Learned estimates of DFT results for known or invented materials.

* BaIr₂O₆Ra(202̄1) surface in P6₃mc, #186: ML-r²SCAN specific surface energy 0.84 J m⁻²